Neural-network predictions for possibly hypothetical materials:

Within ML-r2SCAN+rVV10, amorphous Al30.1Si11.7O37.2N20.9 (remark: a learned potential made the glass) is found to have an energy of formation of -2.4 eV per atom.